# Machine-learning estimates for known or invented materials (not first-principles results)

BaSr4Ti5O15 (P4/mmm, #123) | ML-DFT-HSE06 | predicted band gap: 3.31 eV